Note: every value here is a machine-learned estimate of the named method's result; none was calculated or measured. Some random noise has been added.

The ML-HSE06 prediction for the defect-pair binding energy (all species neutral, positive for attraction) of the nearest-neighbour pair of an extra Hf atom between lattice sites and one Br atom in place of a host O atom in rutile GeO2 is about -1.02 eV.
Result for one C atom in place of a host Al atom as a nearest neighbour of one Cl atom in an interstitial position in α-Al2O3, ML-HSE06 level, neutral-pair binding energy (positive when the pair is more stable than its separate neutral parts): 6.5 eV.
Applied to monolayer WSe2 containing an adsorbed Ni atom and As occupying one W site as nearest neighbours (remark: all defects neutral), ML-HSE06 gives the pair binding energy as 2.8 eV.
The ML-HSE06 number for the neutral-pair binding energy of orthorhombic Si2N2O with a single Sc interstitial sitting right next to the P_N substitutional defect is about 1.1 eV.
The neutral-pair binding energy that ML-HSE06 assigns to the 1NN complex of the Cu_B substitutional defect with an extra Nb atom between lattice sites in cubic BN is 5.2 eV.
